Estimated by a model fitted to DFT

When a tungsten–beryllium defect pair (W_{Zr}–Be_{i}) in monoclinic zirconium oxide is calculated with ML-estimated HSE06 hybrid DFT, the binding energy of the complex (E_F at the CBM, positive = bound) is 0.73 eV.
We ran surrogate HSE06 hybrid DFT on Ga on Al's site next to interstitial Ni in alpha-Al2O3 (R-3c) and found that its binding energy of the complex (E_F at midgap, positive = bound) is 0.11 eV.
We ran surrogate HSE06 hybrid DFT on a lutetium–nickel defect pair (Lu_{Zn}–Ni_{i}) in zincblende zinc(II) sulfide and found that its binding energy of the complex (Lu_{Zn} (q = +1) + Ni_{i} (q = +2) → (Lu_{Zn}–Ni_{i}) (q = +3), positive = bound) is -0.86 eV.
We ran ML-HSE06 hybrid DFT on a sulfur–carbon defect pair (S_{O}–C_{i}) in rutile titania and found that its binding energy of the complex (neutral pair from neutral constituents, positive = bound) is 0.31 eV.
When Hf on Ga's site next to Sn on Ga's site in wurtzite GaN (P63mc) is calculated with ML-estimated HSE06 hybrid DFT (remark: shallow levels aren't counted), the (+1/0) charge transition level below the CBM is 0.03 eV.
When a beryllium–indium defect pair (Be_{Si}–In_{C}) in β-carborundum is calculated with estimated HSE06 hybrid DFT (remark: shallow levels aren't counted), the (+2/+1) charge transition level above the VBM is 0.08 eV.
We ran surrogate HSE06 hybrid DFT on a phosphorus–silicon defect pair (P_{N}–Si_{Al}) in wurtzite aluminium nitride and found that its binding energy of the complex (P_{N} (q = 0) + Si_{Al} (q = +1) → (P_{N}–Si_{Al}) (q = +1), positive = bound) is 0.32 eV.
When As on Ge's site next to Mg on Ge's site in rutile GeO2 (P42/mnm) is calculated with estimated HSE06 hybrid DFT, the binding energy of the complex (E_F at the CBM, positive = bound) is 0.79 eV.
We ran surrogate HSE06 hybrid DFT on a gold–gold defect pair (Au_{Si}–Au_{Si}) in diamond cubic elemental silicon (Fd-3m) and found that its binding energy of the complex (Au_{Si} (q = -1) + Au_{Si} (q = 0) → (Au_{Si}–Au_{Si}) (q = -1), positive = bound) is 1.57 eV.
When Se migration by the vacancy mechanism in Ge (Fd-3m) (diamond-cubic, on Ge's site, paired with a vacancy of Ge, charge -2) is calculated with estimated HSE06 hybrid DFT, the migration barrier is 1.38 eV.
We ran ML-predicted HSE06 hybrid DFT on a lanthanum–titanium defect pair (La_{Si}–Ti_{Si}) in β-trisilicon tetranitride and found that its binding energy of the complex (La_{Si} (q = -1) + Ti_{Si} (q = 0) → (La_{Si}–Ti_{Si}) (q = -1), positive = bound) is 0.26 eV.
We ran estimated HSE06 hybrid DFT on a calcium–molybdenum defect pair (Ca_{Ga}–Mo_{Ga}) in monoclinic gallia and found that its binding energy of the complex (Ca_{Ga} (q = -1) + Mo_{Ga} (q = 0) → (Ca_{Ga}–Mo_{Ga}) (q = -1), positive = bound) is 0.06 eV.